# Machine-learning estimates

a-La2O3-SiO2-HfO2 (26.6 mol% SiO2 and 17.2 mol% HfO2, balance La2O3) was studied in ML-r²SCAN+rVV10 (remark: a learned potential made the glass), where its formation energy E_f equals -3.6 eV atom⁻¹. amorphous As31Ge12Se57 was studied in ML-r²SCAN+rVV10 (remark: a learned potential made the glass), where its formation energy E_f equals -0.1 eV atom⁻¹. Within ML-r²SCAN+rVV10, a-Ga19S67Zn14 (remark: a learned potential made the glass) is found to have a formation energy E_f of -0.5 eV atom⁻¹. a-ZrO2-Bi2O3-HfO2 (27.4 mol% Bi2O3 and 14 mol% HfO2, balance ZrO2) was studied in ML-r²SCAN+rVV10 (remark: a learned potential made the glass), where its formation energy E_f equals -2.7 eV atom⁻¹. Within ML-r²SCAN+rVV10, amorphous Ti78Hf18Lu4 oxide (remark: a learned potential made the glass) is found to have a formation energy E_f of -3.4 eV atom⁻¹. amorphous In34Sn30Ga24Zn12 oxide was studied in ML-r²SCAN+rVV10 (remark: a learned potential made the glass), where its formation energy E_f equals -1.8 eV atom⁻¹. Within ML-r²SCAN+rVV10, a-Ta2O5-Ga2O3-SnO2 (36.3 mol% Ga2O3 and 23 mol% SnO2, balance Ta2O5) (remark: a learned potential made the glass) is found to have a formation energy E_f of -2.5 eV atom⁻¹. Within ML-r²SCAN+rVV10, a-Al0.64Y0.24Ca0.12OxNy (N/(N+O) = 0.25) (remark: a learned potential made the glass) is found to have a formation energy E_f of -2.9 eV atom⁻¹. Within ML-r²SCAN+rVV10, a-Se97Si3 (remark: a learned potential made the glass) is found to have a formation energy E_f of 0.0 eV atom⁻¹. Ba15Co29Fe49Nb7 amorphous alloy was studied in ML-r²SCAN (remark: a learned potential made the glass), where its formation energy E_f equals 0.2 eV atom⁻¹. amorphous Sb50Hf50 oxide was studied in ML-r²SCAN+rVV10 (remark: a learned potential made the glass), where its formation energy E_f equals -2.5 eV atom⁻¹. Ge24Sc53Sn23 amorphous alloy was studied in ML-r²SCAN+rVV10 (remark: a learned potential made the glass), where its formation energy E_f equals -0.5 eV atom⁻¹. Within ML-r²SCAN+rVV10, a-B2O3-Al2O3-SiO2 (34.7 mol% SiO2 and 24.8 mol% Al2O3, balance B2O3) (remark: a learned potential made the glass) is found to have a formation energy E_f of -2.8 eV atom⁻¹. Within ML-r²SCAN+rVV10, amorphous Zr68La20Ti12 oxide (remark: a learned potential made the glass) is found to have a formation energy E_f of -3.7 eV atom⁻¹. amorphous Ta66Lu34 oxynitride with 25% N was studied in ML-r²SCAN+rVV10 (remark: a learned potential made the glass), where its formation energy E_f equals -2.8 eV atom⁻¹. Within ML-r²SCAN+rVV10, a-As79Sb21 (remark: a learned potential made the glass) is found to have a formation energy E_f of 0.1 eV atom⁻¹.